# A fitted model's guesses for possibly hypothetical materials (not calculations)

[ML-r2SCAN] Al₄Zn₃Ag₂Au in P4₂/mnm: wavelength of the reflectance dip = 574 nm
[ML-r2SCAN] Hf₂BTe in P4/mmm: wavelength of the reflectance dip = 471 nm
[ML-r2SCAN] Sr₃Sc₄Pt₄ in Immm: wavelength of the reflectance dip = 402 nm
[ML-r2SCAN] SrY₂N₃ in Immm: wavelength of the reflectance dip = 489 nm
[ML-r2SCAN] At₁₂Pd₆In in Im-3: wavelength of the reflectance dip = 471 nm
[ML-r2SCAN] LaRu₄Cu in F-43m: wavelength of the reflectance dip = 444 nm
[ML-r2SCAN] Zn₂₆AlS₂₇ in F-43m: wavelength of the reflectance dip = 626 nm
[ML-r2SCAN+rVV10] Sc3I7Br in P3m1: wavelength of the reflectance dip = 571 nm
[ML-r2SCAN] Zr2Pd9In in P4/mmm: wavelength of the reflectance dip = 535 nm
[ML-r2SCAN] Sr2ScO3 in Immm: wavelength of the reflectance dip = 493 nm
[ML-r2SCAN] Fe₃CoRh₄ in P4/mmm: wavelength of the reflectance dip = 575 nm
[ML-r2SCAN] LiLa₂SmCuGe₈ in Pnma: wavelength of the reflectance dip = 443 nm